Machine-learning estimates, not calculations

compound	space group	system	theory	remark	result
baddeleyite-type HfO$_2$	-	nearest-neighbor H$_{\mathrm{i}}$–Sn$_{\mathrm{Hf}}$ pair	surrogate HSE	shallow levels aren't counted	transition level above valence band (-1/-3) 4.81 eV
rutile GeO$_2$	#136	nearest-neighbor V$_{\mathrm{Ge}}$–V$_{\mathrm{Ge}}$ pair	ML-estimated HSE	shallow levels aren't counted	transition level above valence band (-1/-2) 1.7 eV
m-ZrO$_2$	-	nearest-neighbor Cu$_{\mathrm{i}}$–Ca$_{\mathrm{Zr}}$ pair	ML-HSE	shallow levels aren't counted	transition level above valence band (-1/-3) 4.93 eV
Al1 N1	-	nearest-neighbor Ga$_{\mathrm{Al}}$–As$_{\mathrm{N}}$ pair	ML-HSE	shallow levels aren't counted	transition level above valence band (+2/+1) 0.72 eV
Si2N2O	Cmc21	Ti on Si's site next to interstitial Fe	ML-estimated HSE	shallow levels aren't counted	transition level above valence band (-1/-2) 5.91 eV
wurtzite GaN	P63mc	Fe on Ga's site next to P on Ga's site	surrogate HSE	shallow levels aren't counted	transition level above valence band (+2/+1) 1.64 eV
2H-WS$_2$	-	nearest-neighbor Se$_{\mathrm{S}}$–Al$_{\mathrm{W}}$ pair	ML-predicted HSE	shallow levels aren't counted	transition level above valence band (-1/-2) 0.56 eV
ordered Hf$_{0.5}$Zr$_{0.5}$O$_2$	#7	nearest-neighbor Mn$_{\mathrm{i}}$–Ge$_{\mathrm{Zr}}$ pair, ordered alloy	ML-estimated HSE	shallow levels aren't counted	transition level above valence band (+3/+2) 2.28 eV
In1 P1	-	nearest-neighbor Li$_{\mathrm{i}}$–Sn$_{\mathrm{In}}$ pair	ML-predicted HSE	shallow levels aren't counted	transition level above valence band (+2/0) 1.32 eV
Hf1 O4 Si1	#141	nearest-neighbor Na$_{\mathrm{i}}$–V$_{\mathrm{Si}}$ pair	ML-predicted HSE	shallow levels aren't counted	transition level above valence band (+1/0) 1.62 eV
As1 Ga1	-	nearest-neighbor Li$_{\mathrm{i}}$–S$_{\mathrm{As}}$ pair	estimated HSE	shallow levels aren't counted	transition level above valence band (+2/0) 1.14 eV
4H-SiC	P63mc	P on Si's site next to interstitial Na	estimated HSE	shallow levels aren't counted	transition level above valence band (+2/0) 2.74 eV
Ge	-	nearest-neighbor Si$_{\mathrm{Ge}}$–Cl$_{\mathrm{Ge}}$ pair	ML-HSE	shallow levels aren't counted	transition level above valence band (+3/+2) 0.01 eV
Ga1 In1 O4 Zn1	#10	nearest-neighbor P$_{\mathrm{Ga}}$–Ga$_{\mathrm{In}}$ pair, ordered alloy	estimated HSE	shallow levels aren't counted	transition level above valence band (+2/0) 2.9 eV
zircon (ZrSiO$_4$)	-	nearest-neighbor Sb$_{\mathrm{Zr}}$–Sb$_{\mathrm{Zr}}$ pair	ML-HSE	shallow levels aren't counted	transition level above valence band (0/-2) 4.47 eV
alpha-Al2O3	R-3c	Cl on O's site next to Fe on Al's site	ML-predicted HSE	shallow levels aren't counted	transition level above valence band (0/-1) 6.84 eV
tetragonal strontium titanium oxide	-	K replacing Ti neighboring Fe replacing Ti	ML-predicted HSE	shallow levels aren't counted	transition level above valence band (+1/0) 0.82 eV
Si	-	nearest-neighbor O$_{\mathrm{i}}$–Cu$_{\mathrm{i}}$ pair	estimated HSE	shallow levels aren't counted	transition level above valence band (+1/0) 1.07 eV
C-type Sc$_2$O$_3$	-	nearest-neighbor Y$_{\mathrm{Sc}}$–P$_{\mathrm{O}}$ pair	ML-HSE	shallow levels aren't counted	transition level above valence band (+3/+1) 2.42 eV
β-Si$_3$N$_4$	-	nearest-neighbor K$_{\mathrm{i}}$–Mg$_{\mathrm{Si}}$ pair	surrogate HSE	shallow levels aren't counted	transition level above valence band (+1/0) 0.29 eV
Se1 Zn1	-	nearest-neighbor Li$_{\mathrm{i}}$–Ni$_{\mathrm{Zn}}$ pair	ML-estimated HSE	shallow levels aren't counted	transition level above valence band (+1/0) 1.4 eV
ceria (CeO$_2$)	-	nearest-neighbor Si$_{\mathrm{O}}$–Na$_{\mathrm{Ce}}$ pair	surrogate HSE	shallow levels aren't counted	transition level above valence band (+3/+1) 2.19 eV
beta-Ga2O3	C2/m	Zn on Ga's site next to interstitial Be	ML-HSE	shallow levels aren't counted	transition level above valence band (+2/+1) 0.16 eV
bixbyite In$_2$O$_3$	#206	nearest-neighbor Mo$_{\mathrm{In}}$–As$_{\mathrm{O}}$ pair	estimated HSE	shallow levels aren't counted	transition level above valence band (+4/+2) 0.69 eV
molybdenite (MoS$_2$)	#194	nearest-neighbor O$_{\mathrm{S}}$–Ga$_{\mathrm{Mo}}$ pair	surrogate HSE	shallow levels aren't counted	transition level above valence band (-1/-2) 0.58 eV
C-type Y$_2$O$_3$	-	nearest-neighbor Cu$_{\mathrm{i}}$–Cl$_{\mathrm{i}}$ pair	ML-HSE	shallow levels aren't counted	transition level above valence band (+1/0) 2.52 eV
2H-WSe$_2$	#194	nearest-neighbor H$_{\mathrm{i}}$–Ti$_{\mathrm{W}}$ pair	ML-HSE	shallow levels aren't counted	transition level above valence band (0/-1) 0.25 eV